{"formula": "amorphous Si₀.₈Sc₀.₂O₁.₆₃N₀.₁₈ gate dielectric on Si", "xc": "ML-r2SCAN with hybrid band edges", "remark": "a learned potential made the glass; this method failed a lab check", "conduction band discontinuity ΔE_c (positive if higher in Si₀.₈Sc₀.₂O₁.₆₃N₀.₁₈) [eV]": 2.48}
{"formula": "amorphous Y₀.₉Sc₀.₁O₁.₅ gate dielectric on GaN", "xc": "ML-r2SCAN with hybrid band edges", "remark": "a learned potential made the glass; this method failed a lab check", "conduction band discontinuity ΔE_c (positive if higher in Y₀.₉Sc₀.₁O₁.₅) [eV]": 1.38}
{"formula": "amorphous Nb0.8Zr0.2O2.4 on monolayer WS2", "xc": "ML-r2SCAN with hybrid band edges", "remark": "a learned potential made the glass; this method failed a lab check", "conduction band discontinuity ΔE_c (positive if higher in Nb₀.₈Zr₀.₂O₂.₄) [eV]": 0.10}
{"formula": "amorphous Ga₀.₈Mg₀.₂O₁.₀₂N₀.₂₅ gate dielectric on 1L WS₂", "xc": "ML-r2SCAN with hybrid band edges", "remark": "a learned potential made the glass; this method failed a lab check", "conduction band discontinuity ΔE_c (positive if higher in Ga₀.₈Mg₀.₂O₁.₀₂N₀.₂₅) [eV]": 0.36}
{"formula": "amorphous Hf₀.₇La₀.₃O₁.₅₉N₀.₁₈ gate dielectric on GaN", "xc": "ML-r2SCAN with hybrid band edges", "remark": "a learned potential made the glass; this method failed a lab check", "conduction band discontinuity ΔE_c (positive if higher in Hf₀.₇La₀.₃O₁.₅₉N₀.₁₈) [eV]": 1.66}
{"formula": "amorphous Ca0.6Hf0.4O0.85N0.37 on GaN", "xc": "ML-r2SCAN with hybrid band edges", "remark": "a learned potential made the glass; this method failed a lab check", "conduction band discontinuity ΔE_c (positive if higher in Ca₀.₆Hf₀.₄O₀.₈₅N₀.₃₇) [eV]": 1.10}
{"formula": "amorphous Al₀.₈Lu₀.₂O₁.₅ gate dielectric on 1L WSe₂", "xc": "ML-r2SCAN with hybrid band edges", "remark": "a learned potential made the glass; this method failed a lab check", "conduction band discontinuity ΔE_c (positive if higher in Al₀.₈Lu₀.₂O₁.₅) [eV]": 1.58}
{"formula": "amorphous Zr₀.₇Zn₀.₃O₁.₂₄N₀.₃₁ gate dielectric on 4H-SiC", "xc": "ML-r2SCAN with hybrid band edges", "remark": "a learned potential made the glass; this method failed a lab check", "conduction band discontinuity ΔE_c (positive if higher in Zr₀.₇Zn₀.₃O₁.₂₄N₀.₃₁) [eV]": -0.09}
{"formula": "amorphous Zr₀.₇Al₀.₃O₁.₁₃N₀.₄₈ gate dielectric on Si", "xc": "ML-r2SCAN with hybrid band edges, after melting in r2SCAN", "remark": "this method failed a lab check", "conduction band discontinuity ΔE_c (positive if higher in Zr₀.₇Al₀.₃O₁.₁₃N₀.₄₈) [eV]": 0.77}
{"formula": "amorphous Sc₀.₆P₀.₄O₁.₁₆N₀.₅ gate dielectric on 1L MoS₂", "xc": "ML-r2SCAN with hybrid band edges", "remark": "a learned potential made the glass; this method failed a lab check", "conduction band discontinuity ΔE_c (positive if higher in Sc₀.₆P₀.₄O₁.₁₆N₀.₅) [eV]": 2.39}
{"formula": "amorphous Hf₀.₅Si₀.₅O₁.₇₁N₀.₁₉ gate dielectric on GaN", "xc": "ML-r2SCAN with hybrid band edges", "remark": "a learned potential made the glass; this method failed a lab check", "conduction band discontinuity ΔE_c (positive if higher in Hf₀.₅Si₀.₅O₁.₇₁N₀.₁₉) [eV]": 2.67}
{"formula": "amorphous Ta₀.₇La₀.₃O₂.₂ gate dielectric on 4H-SiC", "xc": "ML-r2SCAN with hybrid band edges", "remark": "a learned potential made the glass; this method failed a lab check", "conduction band discontinuity ΔE_c (positive if higher in Ta₀.₇La₀.₃O₂.₂) [eV]": 0.39}
{"formula": "amorphous Y₀.₉La₀.₁O₁.₂₉N₀.₁₄ gate dielectric on 4H-SiC", "xc": "ML-r2SCAN with hybrid band edges", "remark": "a learned potential made the glass; this method failed a lab check", "conduction band discontinuity ΔE_c (positive if higher in Y₀.₉La₀.₁O₁.₂₉N₀.₁₄) [eV]": -0.10}
{"formula": "amorphous Si₀.₈Ge₀.₂O₁.₇₁N₀.₁₉ gate dielectric on Si", "xc": "ML-r2SCAN with hybrid band edges", "remark": "a learned potential made the glass; this method failed a lab check", "conduction band discontinuity ΔE_c (positive if higher in Si₀.₈Ge₀.₂O₁.₇₁N₀.₁₉) [eV]": 2.26}
{"formula": "amorphous La₀.₆Hf₀.₄O₁.₇ gate dielectric on 1L WSe₂", "xc": "ML-r2SCAN with hybrid band edges", "remark": "a learned potential made the glass; this method failed a lab check", "conduction band discontinuity ΔE_c (positive if higher in La₀.₆Hf₀.₄O₁.₇) [eV]": 2.80}
{"formula": "amorphous GaAlO₃ gate dielectric on GaN", "xc": "ML-r2SCAN with hybrid band edges", "remark": "a learned potential made the glass; this method failed a lab check", "conduction band discontinuity ΔE_c (positive if higher in GaAlO₃) [eV]": 1.29}